Estimated by a model fitted to DFT

crystal & system & theory & remark & result \\
\hline
monoclinic HfO₂ & Al(Hf)–I(O) pair & ML-predicted HSE06 hybrid DFT & shallow levels aren't counted & (2-/0) level relative to the valence band maximum 5.46 eV \\
3C-SiC & migration of the Ta(C)–V(C) pair, net charge 0 & surrogate HSE06 hybrid DFT & - & migration barrier 4.76 eV \\